Estimates from a network trained on simulations for real and hypothetical materials (not simulated directly)

Task: estimate the ML model of a learned potential result for amorphous Ge36Sb9Te38S17.
Answer: mass density ρ_m 5.0 g/cm^3

Task: estimate the ML-r²SCAN+rVV10 result for Tl₅YSe₄ (No. 71).
Answer: Tr(κ_L)/3 of the isotopically pure material at room temperature (BTE, r2SCAN functional) 0.6 W m-1 K-1

Task: estimate the ML-DFT (r2SCAN) result for Sc8CuSn4 (I4/m).
Answer: Drude plasma energy ħΩ_p 1.7 eV

Task: estimate the ML-r²SCAN with HSE06 band edges result for the α-Ga₂O₃ (0001)–TiB interface (remark: this method failed a lab check).
Answer: n-type barrier height -0.1 eV

Q: What does ML-DFT (r2SCAN) give for GeNbO₄ (No. 12) (300 K)?
A: The κ_lat without phonon-isotope scattering is 10 W m-1 K-1.

Task: estimate the ML-HSE06+D3 result for Cu₂O₃ (No. 36).
Answer: predicted energy band gap 1.7 eV

Q: What does ML-r²SCAN+rVV10 give for the Fe₃O₄ (100)/V₃B₄ (001) interface (remark: this method failed a lab check)?
A: The W_sep is 4.0 J m⁻².

Task: estimate the ML-r²SCAN+rVV10 result for the Y₂SiO₅ (101̄)/InGaO₃ (0001) interface (remark: this method failed a lab check).
Answer: W_sep 1.5 J m⁻²

Q: What does ML-DFT (r2SCAN) give for Y₁₀Pb₄C₃ (No. 139)?
A: The resistivity ρ at 300 K is 77 μΩ·cm.

Task: estimate the ML-r²SCAN+rVV10 result for the Cs (110)/Cu₂O (110) interface (remark: this method failed a lab check).
Answer: W_sep 1.2 J m⁻²

Q: What does ML-r²SCAN+rVV10 with HSE06 band edges give for Cu3Au(111) on LiCl(001) (rock salt structure)?
A: The n-type barrier height is 4.2 eV.

Task: estimate the ML-DFT (r2SCAN) result for the (101) surface of Nb₅ZnSb₂ (No. 74).
Answer: work function Φ 4.1 eV